1. Ba2GeO4 in Fddd: ML-r2SCAN Fröhlich coupling constant α for electrons 2.71
2. Au<sub>3</sub>Ni<sub>4</sub> in C2/m: ML-r2SCAN+rVV10 ρλ product along the least favorable axis 12.5 ×10⁻¹⁶ Ω m²